# Learned estimates of DFT results (not simulated directly)

ML-DFT-r2SCAN gives NbCrLi (Imma) an intraband plasma frequency of 2.81 eV.
ML-r2SCAN+rVV10 with HSE06 band edges gives ML molybdenum diselenide in contact with silver(100) (remark: this method failed a lab check) an n-type barrier height of 0.53 eV.
ML-r2SCAN+rVV10 gives a-Hf40Ge18As42 (at.%) (remark: a learned potential made the glass) a mass density of 9.56 g/cm^3.
ML-HSE06+SOC gives the junction between In0.1875Al0.375Ga0.4375N and Al0.8125Ga0.1875N, (0001) orientation, at the in-plane lattice constant of AlN (remark: this method failed a lab check) a valence band offset of In0.1875Al0.375Ga0.4375N with respect to Al0.8125Ga0.1875N of 0.75 eV.
ML-DFT-r2SCAN gives the (001) surface of YPd2Li2 (Fddd) a vacuum work function of 3.15 eV.
ML-r2SCAN+rVV10 gives a-In14Sb74Se12 (at.%) (remark: a learned potential made the glass) a formation energy per atom (E_form) of 0.00 eV atom⁻¹.
ML-r2SCAN+rVV10 predicts that Ca(111) on AlPO4(10−12) (berlinite structure) (remark: this method failed a lab check) has a W_sep of 1.31 J m-2.
ML-DFT-r2SCAN gives orthorhombic N2GaIr2 (Cmmm) a predicted band gap of 0.00 eV.
ML-r2SCAN+rVV10 predicts that a-Si0.65Ta0.23Al0.12O1.62N0.29 (remark: a learned potential made the glass) has an E-modulus of 89 GPa.
ML-r2SCAN+rVV10 with HSE06 band edges predicts that cubic barium fluoride (111) grown on cubic gallium arsenide (111)A, fit 2 has a valence band offset of BaF2 with respect to GaAs of -5.93 eV.
ML-r2SCAN with HSE06 band edges gives P on S's site in Na2Cu4S3 (C2/m) (remark: further charges may be stable) a (0/−) acceptor level above the valence band of 0.07 eV.
ML-DFT-HSE06 gives tetragonal YLa2I3O3 (I4/m) a predicted band gap of 3.99 eV.
ML-r2SCAN+rVV10 gives rhombohedral ScTlK2Br6 (R3) (remark: without LO-TO splitting) a maximum zone-center phonon frequency (no LO-TO splitting) of 243 cm⁻¹.
ML-DFT-r2SCAN predicts that tetragonal AlGe2N4 (I-42d) has a predicted band gap of 0.00 eV.
ML-DFT-r2SCAN gives trigonal Mo10Nb4Sb7S14 (P321) a formation energy of -0.76 eV atom⁻¹.
ML-DFT-r2SCAN predicts that tetragonal AgLiO4 (P4/mmm) has an orientation-averaged linear expansion coefficient α(300 K) of 28.1 ppm/°C.
ML-DFT-HSE06 predicts that a P-on-Al antisite defect in cubic GaAl7As2P6 (P-43m) (remark: further charges may be stable) has a (0/−) acceptor level above the valence band of 2.11 eV.
ML-DFT-r2SCAN gives Fe6Rh16Ge7 (Fm-3m) a modulus of elasticity in shear of 74 GPa.
ML-DFT-r2SCAN predicts that rhombohedral LaCuPbSe2S (R3) has a formation energy of -1.23 eV atom⁻¹.
an ML model of the study of adsorption in HSE06 (starting from r2SCAN's structures) predicts that a (1 0 2) slab of tetragonal AlCuCo2 (P4/mmm) has an energy of hydrogen adsorption with the Heyd–Scuseria–Ernzerhof (HSE06) functional of -0.77 eV.
ML-r2SCAN+rVV10 with HSE06 band edges predicts that cubic germanium(110) grown on hexagonal tungsten diselenide (0001) has a valence band offset of Ge with respect to WSe2 of 0.54 eV.
ML-DFT-r2SCAN predicts that tetragonal Sn4Cu4Er3 (P4/mmm) has a formation energy of -0.52 eV atom⁻¹.
ML-DFT-HSE06 predicts that a F dopant on an O site in orthorhombic Ti2PbO5 (Pnma) (remark: further charges may be stable) has a (+/0) donor level above the valence band of 2.89 eV.
ML-r2SCAN with HSE06 band edges gives V2AlC on AlGaAs2(001) (remark: this method failed a lab check) an n-type barrier height of 0.78 eV.
ML-DFT-r2SCAN gives the (100) surface of AgGe2As3 (Cc) a γ_surf of 0.53 J m-2.
ML-r2SCAN+rVV10 with HSE06 band edges gives the ruthenium(0001)/magnesium fluoride (101) (rutile type) interface an n-type barrier height of 3.40 eV.
ML-r2SCAN with hybrid band edges gives Nb0.9Hf0.1O2.45/InGaAs2 (remark: a learned potential made the glass; this method failed a lab check) a conduction band offset (CBO, Nb0.9Hf0.1O2.45 minus InGaAs2) of 1.48 eV.
ML-DFT-r2SCAN predicts that tetragonal Pd4Zr3Te4 (I-42m) has a high-frequency dielectric constant of 15.4.
ML-DFT-HSE06 gives monoclinic Pt2MoMnS8 (P2/m) a predicted band gap of 0.04 eV.
ML-r2SCAN with HSE06 band edges gives F vacancy in Ca4Hf2O7F2 (P21/c) (remark: further charges may be stable) a (+/0) donor level above the valence band of 4.34 eV.
ML-DFT-r2SCAN predicts that the (311) surface of Hf2Zn2In (Cmmm) has a vacuum work function of 4.23 eV.
ML-DFT-r2SCAN gives monoclinic Ag3Mg9La (P21/m) a bulk modulus of 49.4 GPa.